Surrogate-model predictions

surrogate HSE06 predicts that Pt on C's site next to S on Si's site in 4H-SiC (P63mc) (remark: shallow levels aren't counted) has a transition level above valence band (+1/0) of 1.66 eV.

estimated HSE06 gives a Si_Al substitution beside substitutional Si on the Al sublattice in alpha-Al2O3 (remark: shallow levels aren't counted) a +2/0 ionization level above the VBM of 6.29 eV.

ML-predicted HSE06 gives a single W atom replacing Mo and the Be_Mo substitutional defect side by side in 2H-MoS2 (P63/mmc) (remark: shallow levels aren't counted) a -2/-3 charge-state transition energy above the VBM of 1.09 eV.

ML-estimated HSE06 predicts that interstitial C beside a Ti atom occupying a Mg site in rock-salt MgO (remark: shallow levels aren't counted) has a ε(+1/0) above the valence band maximum of 3.86 eV.